These calculated values have been blurred a little, so none is exact

Crystal, Symmetry, Case, Functional, Remark, Result
monoclinic HfO2, P21/c, In on Hf's site, approximate hybrid DFT (HSE06), -, (0/1-) defect level below the bottom of the conduction band 5.76 eV
GaN, -, complex of a gallium vacancy and calcium replacing gallium, approximate hybrid DFT (HSE06), Ca_Ga–v_Ga(-4) may not be converged; Ca_Ga–v_Ga can rearrange into a lower defect, "pair binding energy (energy cost of separating the pair) for n-type limit, E_F = E_c -1.08 eV"